Estimates, from a fitted model

ML-estimated Vickers hardness H_V [GPa]
ZrB is 20.3
Ge2SN2 is 8.8
CrPdNi is 2.61
Fe1.27Cu11Ni0.73 is 3.59
Gd1.6Y0.4O3 is 7.9
CeAsRh3 is 4.75
Pr2Mn17C1.17N0.6 is 6.6
Sb2Se5 is 0.73
Bi2Si2O7 is 6.5
Na9AlAs4 is 2.19
TbAl66 is 1.41
CeMn2Sn2 is 2.81
Nb0.7V0.3C is 30.6
LaSiGa is 4.66
CaCd3Ti4O12 is 8.3
MgBa is 0.85
W0.9Nb0.1Si2.06 is 12.6
Mn2.66Rh4.9Zn0.1B2 is 6.4
GdIr3 is 5.9
LaCr is 1.71
FeIr7 is 2.75
YbCd2Bi2 is 1.22
Cd0.98Au0.02 is 0.422
TbMg1.95Cd0.05Bi2 is 2.11
V2In0.38Sb0.62C is 4.98
GaZrAu is 5.2
Ni1.88Co0.12Si is 6.7
NaAlGeO4 is 5.6
OsPd is 2.55
Rb0.98Cs0.02Br is 0.077
Ti0.3V0.7C is 35.1
ErAl4V is 4.89